A fitted model's guesses for known or invented materials

ML-DFT-r2SCAN run on Zr-Ni-Zn compound ZrNi12Zn3 [P4/mmm] finished: μ_0M_s = 0.260 T